Predictions of a model fitted to DFT for possibly hypothetical materials:

When a C_i center in gamma-manganese tetraphosphide is calculated with ML-r2SCAN with HSE06 band edges (remark: further charges may be stable), the trap level E_t − E_v (0/−) is 1.20 eV.
We ran ML-r2SCAN meta-GGA on W3Pt on amorphous Al2O3 (remark: a learned potential made the glass) and found that its rigid work of separation is 2.27 J/m2.
We ran ML-HSE06 hybrid DFT on amorphous Si80Ta9Mg6Al5 oxynitride with 5% N (remark: a learned potential made the glass) and found that its predicted band gap including tail states is 4.58 eV.
When the Pt3Sn(111)/monolayer SnS2 contact is calculated with ML-r2SCAN+rVV10, the unrelaxed W_sep is 1.25 J/m2.
When a Ba0.5Sr0.5ZrO3/PbZrO3 heterostructure on KTaO3(001) is calculated with an ML model of a dielectric-dependent hybrid+SOC (remark: this method failed a lab check), the CBO (PbZrO3 relative to Ba0.5Sr0.5ZrO3) is -1.16 eV.
When rhombohedral As2MgO7Sr (space group R-3m) is calculated with ML-HSE06 hybrid DFT, the formation energy is -2.03 eV atom⁻¹.
We ran ML-r2SCAN+rVV10 on La4Si2PO8Cl (space group Fmm2) and found that its predicted band gap is 2.19 eV.
We ran ML-r2SCAN meta-GGA on tetragonal Ga2SbSe4 (space group P4/nnc) and found that its bulk modulus B is 22.1 GPa.
When a (0001) slab of trigonal Bi3Pt2Te (space group P-3m1) is calculated with ML-r2SCAN meta-GGA, the work function Φ is 4.21 eV.
When Ca6ZrO8 (space group Fm-3m) is calculated with ML-r2SCAN+rVV10, the formation energy is -3.38 eV atom⁻¹.
When Pt3Sn(111) on ZnO(11−20) (wurtzite structure) is calculated with ML-r2SCAN+rVV10 with HSE06 band edges, the barrier height Φ_Bn is 0.44 eV.
When the MnGa2S4 bilayer is calculated with ML-r2SCAN+rVV10 (remark: this method failed a lab check), the work of separation is 0.298 J/m2.